Surrogate-model predictions

formula & theory & remark & work of separation W$_{sep}$ [J m⁻²] \\
\hline
MoN(0001)/Tl(0001) interface & estimated r2SCAN+rVV10 & this method has passed no lab check, and failed one on pairs that react & 1.34 \\
I4/mmm WSi$_2$(101) on P4/nmm LaOBr(001) & estimated r2SCAN+rVV10 & this method failed a lab check: work of separation & 0.24 \\
P21/m MoTe2(001) on P6/mmm Li3N(10-10) & estimated r2SCAN+rVV10 & this method failed a lab check: work of separation & 0.53 \\
Fm$\bar{3}$m Au(111) on Fm$\bar{3}$m La(110) & estimated r2SCAN+rVV10 & - & 3.37 \\
Fd-3m LaMg2(111) on P6/mmm FeSn(10-10) & estimated r2SCAN+rVV10 & - & 2.25 \\
R$\bar{3}$m Bi(01$\bar{1}$2) on P6$_2$22 TaGe$_2$(10$\bar{1}$0) & estimated r2SCAN+rVV10 & - & 1.62 \\
C2/m As$_2$Te$_3$(001) on R$\bar{3}$m RbLuSe$_2$(0001) & estimated r2SCAN+rVV10 & - & 0.38 \\
I4/mmm Y$_2$BiO$_2$(101) on P$\bar{6}$m2 ZrTe(11$\bar{2}$0) & estimated r2SCAN+rVV10 & - & 1.28 \\
P$\bar{3}$m1 BaMg$_2$Bi$_2$(0001) on F$\bar{4}$3m InP(111)A & estimated r2SCAN+rVV10 & - & 1.02 \\
Pm-3n Nb3Pt(110) on R-3c Al2O3(01-12) & estimated r2SCAN+rVV10 & this method failed a lab check: work of separation & 2.05 \\
P63/mmc Be(10-10) on P63/mmc Mg(10-11) & estimated r2SCAN+rVV10 & - & 2.07 \\
C2/c BiVO4(11-1) on Cmcm La3TaO7(001) & estimated r2SCAN+rVV10 & - & 0.98 \\